Surrogate-model predictions

| Formula | Theory | Remark | Work of separation [J/m²] |
|---|---|---|---|
| R-3m Bi(0001) on top of Fm-3m NiSi2(111) | ML-r2SCAN+rVV10 | - | 0.6 |
| P63/mmc Mo2GaC(0001) on top of Fd-3m LaPt2(110) | ML-r2SCAN+rVV10 | - | 3.8 |
| P63/mcm Hf5Ge3(10-10) on I4/mcm Co2B(101) | ML-r2SCAN+rVV10 | - | 4.6 |
| P-62m Pt2Ge(10-10) on P-6m2 MoP(10-10) | ML-r2SCAN+rVV10 | - | 2.6 |
| Fm-3m NdSe(100) on top of I4/mmm TiGa3(112) | ML-r2SCAN+rVV10 | - | 1.5 |
| R-3m RbLaSe2(10-14) on top of Fm-3m BaF2(110) | ML-r2SCAN+rVV10 | - | 0.6 |
| I4/mmm VNi3(001) on top of Fm-3m BaS(100) | ML-r2SCAN+rVV10 | this method failed a lab check: work of separation | 1.2 |
| Os(0001)/WSi2(001) interface | ML-r2SCAN+rVV10 | this method has passed no lab check, and failed one on pairs that react | 4.7 |
| P63/mmc Ti(0001) on top of Fd-3m ZrMo2(110) | ML-r2SCAN+rVV10 | - | 4.7 |
| Fm-3m Ni(100) on I4/mcm Ta2B(211) | ML-r2SCAN+rVV10 | - | 5 |
| P-3m1 CaZn2P2(0001) on top of Fm-3m PbF2(111) | ML-r2SCAN+rVV10 | - | 1 |
| TiAl(101) on TiO2-ended SrTiO3(001) (cubic perovskite structure) | ML-r2SCAN+rVV10 | this method failed a lab check: a work of adhesion's change between two substrates | 2.2 |